Rough figures, taken from calculations and perturbed at random

| compound | system | theory | remark | binding energy (positive if they attract) (Sc_Hf(-1) + Si_Hf(-2) → Sc_Hf–Si_Hf(-3)) [eV] |
|---|---|---|---|---|
| monoclinic HfO2 | complex of Si occupying one Hf site and a single Sc atom replacing Hf at nearest-neighbour separation | approximate HSE06 | some electrons of Sc_Hf–Si_Hf(-3) may be the host's own; some electrons of Si_Hf(-2) may be the host's own | -0.42 |